{"compound": "Rb₃NbS₄", "space_group": "Pnma", "method": "ML-r2SCAN+rVV10 and r2SCAN", "stabilisation energy of the hole polaron [meV]": 118}
{"compound": "TlNiPaSe3", "space_group": "Cmcm", "method": "ML-r2SCAN+SOC", "SOC-induced spin-splitting parameter α (conduction band) [eV Å]": 0.000}
{"compound": "BaMg8In12Ga7Pt", "space_group": "P-3m1", "method": "ML-DFT (r2SCAN)", "ρλ figure of merit along the worst transport axis [×10⁻¹⁶ Ω m²]": 26}
{"compound": "C₁₆H₁₃P₃S", "space_group": "P1̄", "method": "ML-r2SCAN+rVV10", "energy offset between the first and second valence bands [eV]": 0.04}